Approximate values: calculated results with some random noise added.

Our approximate r2SCAN meta-GGA estimate of the energy to transfer the dopant from the Si₀.₇₅Ge₀.₂₅ interior to the interface for the Si/Si₀.₇₅Ge₀.₂₅(001) heterostructure with C replacing an interfacial Ge or Si atom (impurity sheet density 1.66×10¹⁴ cm⁻²) (remark: the alloy is an ordered stand-in) is about -0.14 eV.
Going by approximate r2SCAN meta-GGA, the impurity energy at the interface relative to the Ge interior for substitutional In on the Ge site at the GaAs/Ge(001) interface (impurity sheet density 0.78×10¹⁴ cm⁻²) should be -0.7 eV.
Based on approximate r2SCAN meta-GGA, the energy to transfer the dopant from the GaN interior to the interface for an interstitial fluorine atom at the interface of In₀.₂₅Ga₀.₇₅N grown on (0001)-oriented GaN (impurity sheet density 2.85×10¹⁴ cm⁻²) is estimated at -0.59 eV.
Result for Be in place of Ge or Si at the interface of Si on Si0.75Ge0.25(001) (1.66×10¹⁴ per cm²) (remark: the alloy is an ordered stand-in), approximate r2SCAN meta-GGA level, energy to transfer the dopant from the Si₀.₇₅Ge₀.₂₅ interior to the interface: 0.01 eV.
Next is zinc sitting on aluminum or indium sites where the In₀.₅Al₀.₅As layer meets the underlying InP(001) (impurity sheet density 1.43×10¹⁴ cm⁻²), where approximate HSE06 hybrid DFT puts the energy to transfer the dopant from the In₀.₅Al₀.₅As interior to the interface at 0.0 eV.
The approximate r2SCAN meta-GGA result for the impurity energy at the interface relative to the Si interior of Sb replacing Ge or Si at the interface between Si₀.₅Ge₀.₅ and the Si(001) substrate (impurity sheet density 0.84×10¹⁴ cm⁻²) (remark: the alloy is an ordered stand-in) is 0.04 eV.
Modelling H as an interstitial at the interface of In0.5Ga0.5P on GaAs(001) (1.56×10¹⁴ per cm²) with approximate HSE06 hybrid DFT, one finds that the energy to transfer the dopant from the GaAs interior to the interface is about -0.17 eV.
Method: approximate r2SCAN meta-GGA; property: energy to transfer the dopant from the Si₀.₅Ge₀.₅ interior to the interface; structure: Se replacing Ge or Si at the interface between Si₀.₅Ge₀.₅ and the Si(110) substrate (impurity sheet density 0.6×10¹⁴ cm⁻²) (remark: the alloy is an ordered stand-in); value: about -0.06 eV.
For the impurity energy at the interface relative to the Si interior for C replacing Ge or Si at the interface between Si₀.₅Ge₀.₅ and the Si(111) substrate (impurity sheet density 0.65×10¹⁴ cm⁻²) (remark: the alloy is an ordered stand-in), the approximate r2SCAN meta-GGA value is about -0.04 eV.
